Estimated by a model fitted to DFT

Compound  Symmetry  System  Theory  Remark  Result
LaAlO3  R-3c  Cr migration by the interstitial mechanism, rhombohedral, charge +6  ML-predicted r2SCAN meta-GGA  -  migration barrier 2.91 eV
InP  F-43m, cubic  interstitial chromium diffusion, zinc-blende, 2+ charge state  surrogate HSE06 hybrid DFT  -  migration barrier 1.04 eV
β-Ga2O3  -  iron–molybdenum complex (Fe_Ga–Mo_Ga)  ML-HSE06 hybrid DFT  shallow levels aren't counted  ε(3+/2+) − Ev 1.24 eV
WS2  P63/mmc  As migration by the interstitial mechanism, bulk 2H, charge -1  ML-estimated HSE06 hybrid DFT  -  migration barrier 0.84 eV
β-Si3N4  -  beryllium–silicon complex (Be_Si–Si_N)  ML-HSE06 hybrid DFT  shallow levels aren't counted  ε(3+/2+) − Ev 1.05 eV
hexagonal La2O3  -  sodium–tin complex (Na_La–Sn_La)  surrogate HSE06 hybrid DFT  shallow levels aren't counted  ε(+/−) − Ev 1.13 eV
corundum (Al2O3)  -  boron–vacancy complex (B_Al–V_Al)  surrogate HSE06 hybrid DFT  shallow levels aren't counted  ε(3+/2+) − Ev 0.17 eV
o-HfO2  Pca21, orthorhombic  nitrogen–selenium complex (N_O–Se_O)  ML-predicted HSE06 hybrid DFT  -  complex binding energy (N_O^{+} + Se_O^{0} -> (N_O-Se_O)^{+}, isolated defects minus complex) 1.58 eV
2H-MoS2  -  copper–iron complex (Cu_Mo–Fe_i)  ML-estimated HSE06 hybrid DFT  -  complex binding energy (Fermi energy at mid-gap, isolated defects minus complex) 2.14 eV
GaSb  F-43m, cubic  tin–vacancy pair moving on the gallium sublattice, zinc-blende, neutral charge state  ML-r2SCAN meta-GGA  -  migration barrier 1.68 eV
wurtzite GaN  P63mc  F on N's site next to interstitial C  estimated HSE06 hybrid DFT  shallow levels aren't counted  ε(+/0) − Ev 2.36 eV
BN  P63/mmc, hexagonal  interstitial ruthenium diffusion, hexagonal, neutral charge state  ML-predicted HSE06 hybrid DFT  -  migration barrier 0.37 eV
diamond cubic Si  -  silver–silver complex (Ag_Si–Ag_Si)  surrogate HSE06 hybrid DFT  -  complex binding energy (neutral pair from neutral constituents, isolated defects minus complex) 1.71 eV
CdTe  F-43m, cubic  interstitial platinum diffusion, zinc-blende, 2+ charge state  ML-predicted r2SCAN meta-GGA  -  migration barrier 0.83 eV
monoclinic ZrO2  P21/c  Nb on Zr's site next to interstitial Na  ML-estimated HSE06 hybrid DFT  shallow levels aren't counted  ε(+/0) − Ev 4.14 eV
diamond-cubic Ge  -  zinc–zinc complex (Zn_Ge–Zn_Ge)  surrogate HSE06 hybrid DFT  -  complex binding energy (Fermi energy at the valence band edge, isolated defects minus complex) -0.11 eV